Estimated by a model fitted to DFT

| compound | method | remark | result |
|---|---|---|---|
| rhombohedral perovskite LaCuO3(10-14)/cubic CdSe(110) interface | ML-predicted r2SCAN+rVV10 | this method failed a lab check: work of separation | separation work 0.83 J/m^2 |
| MgCu2-type ZrW2(111)/rhombohedral Tl2O(0001) interface | ML-predicted r2SCAN+rVV10 | this method failed a lab check: work of separation | separation work 1.64 J/m^2 |
| cubic Yb(111)/β-DyH2(111) interface | ML-predicted r2SCAN+rVV10 | - | separation work 1.46 J/m^2 |
| Ga(010)/NbC(001) | ML-predicted r2SCAN+rVV10 | this method has passed no lab check, and failed one on pairs that react | ideal work of separation (W_sep) 1.57 J/m^2 |
| CuAu-I-type MnPt(110)/hexagonal Tc(10-11) interface | ML-predicted r2SCAN+rVV10 | - | separation work 4.65 J/m^2 |
| hexagonal ScTe(10-10)/body-centered cubic W(110) interface | ML-predicted r2SCAN+rVV10 | - | separation work 1.53 J/m^2 |
| Fd-3m C(111) on R-3m Ge4As2Te7(0001) | ML-predicted r2SCAN+rVV10 | - | separation work 0.76 J/m^2 |
| trigonal Ti2O(10-10)/orthorhombic Mo2C(111) interface | ML-predicted r2SCAN+rVV10 | - | separation work 5.03 J/m^2 |
| cubic Nb3Sn(100)/hexagonal Ti(10-11) interface | ML-predicted r2SCAN+rVV10 | - | separation work 4.07 J/m^2 |
| hexagonal Tb(0001)/corundum-type Cr2O3(0001) interface | ML-predicted r2SCAN+rVV10 | this method failed a lab check: work of separation | separation work 3.42 J/m^2 |
| Pt3Sn(111) on Si3N4(10−10) (β-silicon nitride structure) | ML-predicted r2SCAN+rVV10 | this method failed its lab check | ideal work of separation (W_sep) 2.15 J/m^2 |
| tetragonal Hf3Ge2(111)/tetragonal Nb3B2(100) interface | ML-predicted r2SCAN+rVV10 | - | separation work 3.87 J/m^2 |